Neural-network predictions for known or invented materials (not calculations):

| Crystal | Method | Remark | Separation work [J m-2] |
|---|---|---|---|
| TaRuTe4 bilayer | ML-r²SCAN+rVV10 | this method failed a lab check | 0.365 |
| bilayer MoCu2Se4 | ML-r²SCAN+rVV10 | this method failed a lab check | 0.316 |
| bilayer ZrTe5 | ML-r²SCAN+rVV10 | this method failed a lab check | 0.270 |
| bilayer TaNi2Te2 | ML-r²SCAN+rVV10 | this method failed a lab check | 0.371 |